Estimated by a model fitted to DFT

At the surrogate r²SCAN+rVV10 level, NaYS2(10-14) with a ScSe(100) overlayer (remark: this method failed a lab check: work of separation) shows an ideal work of separation of 1.19 J m-2. At the surrogate r²SCAN+rVV10 level, Sr(001) deposited on Si-terminated W5Si3(110) (remark: this method has passed no lab check, and failed one on pairs that react) shows an ideal work of separation of 1.69 J m-2. At the surrogate r²SCAN+rVV10 level, P63/mmc Sr(0001) on P2/c LuTaO4(010) (remark: this method failed a lab check: work of separation) shows an ideal work of separation of 0.95 J m-2. According to surrogate r²SCAN+rVV10, Cmcm InI(001) on R-3m RbTmS2(10-11) has an ideal work of separation of 0.49 J m-2. At the surrogate r²SCAN+rVV10 level, ZnSe(110) with a Ta2GaC(0001) overlayer (remark: this method failed a lab check: work of separation) shows an ideal work of separation of 2.37 J m-2. According to surrogate r²SCAN+rVV10, TaB(010) with a PdSb2(100) overlayer has an ideal work of separation of 3.1 J m-2. At the surrogate r²SCAN+rVV10 level, ScSb(100) with a cubic La(100) overlayer shows an ideal work of separation of 1.68 J m-2. According to surrogate r²SCAN+rVV10, WSe2(0001) with a Sb(0001) overlayer (remark: this method failed a lab check: work of separation) has an ideal work of separation of 0.28 J m-2.